Machine-learning estimates, not calculations

crystal  method  remark  result
CrB(111)/ZrTe(10-10) interface  ML-estimated r2SCAN+rVV10  -  work of separation per unit area 0.91 J/m²
SrSe(100)/CaPtO3(011) interface  ML-estimated r2SCAN+rVV10  -  work of separation per unit area 1.15 J/m²
Dy2O3(110)/Bi12SiO20(110) interface  ML-estimated r2SCAN+rVV10  -  work of separation per unit area 1.54 J/m²
Fm-3m Co2MnAl(110) on R-3m NaHF2(01-12)  ML-estimated r2SCAN+rVV10  this method failed a lab check: work of separation  work of separation per unit area 0.49 J/m²
CoPt(001)/ZrB2(0001) interface  ML-estimated r2SCAN+rVV10  -  work of separation per unit area 5.55 J/m²
Co2B(110)/AgScSe2(10-12) interface  ML-estimated r2SCAN+rVV10  this method failed a lab check: work of separation  work of separation per unit area 2.22 J/m²
ScB2(10-11)/tetragonal GeO2(100) interface  ML-estimated r2SCAN+rVV10  this method failed a lab check: work of separation  work of separation per unit area 2.19 J/m²
Sc(0001) on Sr2TiO4(001) (K2NiF4 structure)  ML-estimated r2SCAN+rVV10  this method failed a lab check: a work of adhesion's change between two substrates  interface separation energy 1.75 J/m²
LaNbO4(22-1)/CuRhO2(11-20) interface  ML-estimated r2SCAN+rVV10  -  work of separation per unit area 1.56 J/m²
Be(0001)/LaInO3(010) (orthorhombic perovskite structure) interface  ML-estimated r2SCAN+rVV10  this method failed a lab check: a work of adhesion's change between two substrates  interface separation energy 2.23 J/m²
I4/mmm WSi2(001) on C2/m Nb6C5(110)  ML-estimated r2SCAN+rVV10  -  work of separation per unit area 3.39 J/m²
ScPd3(110)/SrTl(110) interface  ML-estimated r2SCAN+rVV10  -  work of separation per unit area 2.79 J/m²
Hf3Ge(100)/Ir3Si(001) interface  ML-estimated r2SCAN+rVV10  -  work of separation per unit area 5.41 J/m²
ZrN(100)/Zn(0001) interface  ML-estimated r2SCAN+rVV10  -  work of separation per unit area 1.67 J/m²
Cu(100)/TiGa3(001) interface  ML-estimated r2SCAN+rVV10  -  work of separation per unit area 3.02 J/m²
TaB2(10-11)/TiSi2(021) (Cmcm) interface  ML-estimated r2SCAN+rVV10  -  work of separation per unit area 2.45 J/m²
GdSb(100)/rhombohedral Ga2O3(10-11) interface  ML-estimated r2SCAN+rVV10  this method failed a lab check: work of separation  work of separation per unit area 2.03 J/m²
Ta2C(01-11)/La10Si8O3(10-10) interface  ML-estimated r2SCAN+rVV10  -  work of separation per unit area 2.47 J/m²
Pb(111)/SrPd5(11-21) interface  ML-estimated r2SCAN+rVV10  -  work of separation per unit area 2.34 J/m²
MgTe2(110)/ScAlO3(100) interface  ML-estimated r2SCAN+rVV10  -  work of separation per unit area 1.17 J/m²
P42/mnm MoO2(101) on F-43m BeTe(110)  ML-estimated r2SCAN+rVV10  this method failed a lab check: work of separation  work of separation per unit area 0.93 J/m²
Cu6Sn5(001)/α-W(110) interface  ML-estimated r2SCAN+rVV10  -  work of separation per unit area 3.44 J/m²
Ce(111)/MgF2(100) (rutile structure) interface  ML-estimated r2SCAN+rVV10  this method failed a lab check: a work of adhesion's change between two substrates  interface separation energy 0.64 J/m²
Ni3P(110)/CoAl(111) interface  ML-estimated r2SCAN+rVV10  -  work of separation per unit area 3.75 J/m²
Sr(111)/TiAl-terminated Ti3AlN(001) (antiperovskite structure) interface  ML-estimated r2SCAN+rVV10  this method has passed no lab check, and failed one on pairs that react  interface separation energy 1.41 J/m²
HfRu(110)/hexagonal Co(0001) interface  ML-estimated r2SCAN+rVV10  -  work of separation per unit area 4.24 J/m²
In(101)/RbLaO2(0001) interface  ML-estimated r2SCAN+rVV10  this method failed a lab check: work of separation  work of separation per unit area 0.29 J/m²
Mg(10-10)/Ru(10-11) interface  ML-estimated r2SCAN+rVV10  -  work of separation per unit area 3.17 J/m²
Fm-3m Al(100) on R3m InSe(0001)  ML-estimated r2SCAN+rVV10  this method failed a lab check: work of separation  work of separation per unit area 0.27 J/m²
Ni3C(01-12)/Ru(10-11) interface  ML-estimated r2SCAN+rVV10  -  work of separation per unit area 4.49 J/m²
P63/mmc Zr2N2S(0001) on Pna21 ZnGeN2(100)  ML-estimated r2SCAN+rVV10  -  work of separation per unit area 1.58 J/m²
Sr2NBr(0001)/ZrSiO4(100) interface  ML-estimated r2SCAN+rVV10  -  work of separation per unit area 0.27 J/m²